Estimates for ideal, clean interfaces

Pm3̄m NbIr₃(100) on Pnma tin monosulfide (100); estimated r2SCAN+rVV10 (remark: this method failed a lab check: work of separation); work of separation per unit area: 2.2 J/m2
Pm3̄m TmIn₃(100) on I4̄2d zinc tin antimonide (100); estimated r2SCAN+rVV10 (remark: this method failed a lab check: work of separation); work of separation per unit area: 1.3 J/m2
Fd3̄m germanium(110) on P4mm lead titanate (100); estimated r2SCAN+rVV10; work of separation per unit area: 0.8 J/m2
P6̄m2 tungsten mononitride (0001) on I4̄3m Pd₁₆S₇(110); estimated r2SCAN+rVV10; work of separation per unit area: 4.1 J/m2
C2/m Sr₂Ru₃O₁₀(101̄) on Pm3̄m strontium titanate (110); estimated r2SCAN+rVV10 (remark: this method failed a lab check: work of separation); work of separation per unit area: 1.8 J/m2
P3̄m1 Co₂AlSi₂(0001) on P4mm lead titanate (100); estimated r2SCAN+rVV10 (remark: this method failed a lab check: work of separation); work of separation per unit area: 1.2 J/m2
Pbam Ru5Si3(010) on Cmcm KCuO2(110); estimated r2SCAN+rVV10 (remark: this method failed a lab check: work of separation); work of separation per unit area: 1.4 J/m2
Pnnm Ti2Se(010) on P42/mnm Ti2N(110); estimated r2SCAN+rVV10; work of separation per unit area: 3.5 J/m2